## amorphous In49Sn39Li12 oxide
ML-r²SCAN+rVV10 results
remark: a learned potential made the glass
Young's modulus: 113 GPa

## amorphous SiO2-Bi2O3-ZrO2 (molar ratio 67:13.6:19.3)
ML-r²SCAN+rVV10 results
remark: a learned potential made the glass
Young's modulus: 63 GPa

## amorphous Zr50Al21Si16Nb13 oxide
ML-r²SCAN+rVV10 results
remark: a learned potential made the glass
Young's modulus: 117 GPa

## amorphous Ca66Ta29W5
ML-r²SCAN results
remark: a learned potential made the glass; the modulus is about 15% above a fully relaxed glass's
Young's modulus: 25.1 GPa

## amorphous GeO2-Lu2O3-SrO (molar ratio 94.3:3.6:2.1)
ML-r²SCAN+rVV10 results
remark: a learned potential made the glass
Young's modulus: 50.7 GPa

## amorphous ZrO2-La2O3-HfO2 (molar ratio 72.5:9.9:17.6)
ML-r²SCAN+rVV10 results
remark: a learned potential made the glass
Young's modulus: 126 GPa

## amorphous Ni73Bi27 oxide
ML-r²SCAN+rVV10 results
remark: a learned potential made the glass
Young's modulus: 70 GPa

## amorphous Hf0.61La0.23Si0.16O0.9N0.65
ML-r²SCAN+rVV10 results
remark: a learned potential made the glass
Young's modulus: 127 GPa

## amorphous As60S20Ge16Te4
ML-r²SCAN+rVV10 results
remark: a learned potential made the glass
Young's modulus: 28.7 GPa

## amorphous Ag53Hf47 oxide
ML-r²SCAN+rVV10 results
remark: a learned potential made the glass
Young's modulus: 93 GPa

## amorphous SnO2-HfO2-P2O5 (molar ratio 52.8:34.8:12.4)
ML-r²SCAN+rVV10 results
remark: a learned potential made the glass
Young's modulus: 103 GPa

## amorphous Sc2O3-HfO2 (molar ratio 52.7:47.3)
ML-r²SCAN+rVV10 results
remark: a learned potential made the glass
Young's modulus: 142 GPa

## amorphous Te38Ge28Se23Ga11
ML-r²SCAN+rVV10 results
remark: a learned potential made the glass
Young's modulus: 25.0 GPa

## amorphous Ni47Hf29P24
ML-r²SCAN results
remark: a learned potential made the glass; the modulus is about 15% above a fully relaxed glass's
Young's modulus: 143 GPa

## amorphous Hf44Te23Zr21Al12 oxide
ML-r²SCAN+rVV10 results
remark: a learned potential made the glass
Young's modulus: 107 GPa

## amorphous Se65Ge22Sb9Sn4
ML-r²SCAN+rVV10 results
remark: a learned potential made the glass
Young's modulus: 16.7 GPa

## amorphous Se43As39Sb18
ML-r²SCAN+rVV10 results
remark: a learned potential made the glass
Young's modulus: 18.9 GPa

## amorphous Se48Sb18Ti18In16
ML-r²SCAN+rVV10 results
remark: a learned potential made the glass
Young's modulus: 33.9 GPa

## amorphous In2O3-ZnO-SnO2 (29.2 mol% ZnO and 16.9 mol% SnO2, balance In2O3)
ML-r²SCAN+rVV10 results
remark: a learned potential made the glass
Young's modulus: 109 GPa

## amorphous B46Fe41Nb13
ML-r²SCAN results
remark: a learned potential made the glass; the modulus is about 15% above a fully relaxed glass's
Young's modulus: 233 GPa

## amorphous Si55Sn24In18Ni3 oxide
ML-r²SCAN+rVV10 results
remark: a learned potential made the glass
Young's modulus: 79 GPa

## amorphous Fe65P24Zr6Ga5
ML-r²SCAN results
remark: a learned potential made the glass; the modulus is about 15% above a fully relaxed glass's
Young's modulus: 142 GPa

## amorphous Mo54Al32Ti14
ML-r²SCAN results
remark: a learned potential made the glass; the modulus is about 15% above a fully relaxed glass's
Young's modulus: 156 GPa

## amorphous Sn53Al24As23
ML-r²SCAN+rVV10 results
remark: a learned potential made the glass
Young's modulus: 54 GPa